Estimates from a network trained on simulations for known or invented materials

| crystal | symmetry | case | theory | remark | defect formation energy E^f for a mid-gap Fermi level [eV] |
|---|---|---|---|---|---|
| ordered Ga$_{0.875}$Al$_{0.125}$As | F-43m | Si at the Ga position, at the allowed chemical potentials that minimize its formation energy | ML-r2SCAN with HSE06 band edges | further charges may be stable | 0.31 |